Estimated by a model fitted to DFT

Q: What does surrogate HSE06 give for the nearest-neighbour pair of the Hf-on-La substitution and a single Te atom replacing O in A-type La2O3 (remark: shallow levels aren't counted)?
A: The (+7/+5) level measured from the valence band maximum is 0.71 eV.

Q: What does surrogate HSE06 give for the first-neighbour pair formed by substitutional Te on the C site and one Ge atom in place of a host C atom in diamond?
A: The binding energy (positive if they attract) (Ge_C(0) + Te_C(0) → Ge_C–Te_C(0)) is -1.13 eV.